## amorphous silicon magnesium oxynitride (Mg/(Si+Mg) = 0.13, N/(N+O) = 0.39)
ML-r²SCAN results
remark: a learned potential made the glass
energy of formation: -2.09 eV atom⁻¹

## amorphous aluminum silicon oxynitride (Si/(Al+Si) = 0.45, N/(N+O) = 0.23)
ML-HSE06 results
remark: a learned potential made the glass
predicted band gap including tail states: 4.51 eV

## Y₆AuSb₂ (space group #189)
ML-r2SCAN+rVV10 results
predicted band gap Eg: 0.00 eV

## Cu₃Sc₂(SeO₃)₆ (space group #14)
ML-HSE06 results
electronic part of the relative permittivity (εel): 3.48

## SiIF₃(010) (space group #64)
ML-r2SCAN+rVV10 results
surface energy γ: 0.07 J/m²

## Mg₄ZnIn₄(001) (space group #139)
ML-r²SCAN results
electron work function: 3.96 eV

## reedmergnerite (NaSi₃BO₈), Ni_B, in the growth environment that most promotes this defect
ML-r2SCAN with HSE06 band edges results
remark: further charges may be stable
formation energy with the Fermi level at midgap: 0.79 eV

## TiCu₂Au₈ (space group #12)
ML-r²SCAN results
formation energy: -0.11 eV atom⁻¹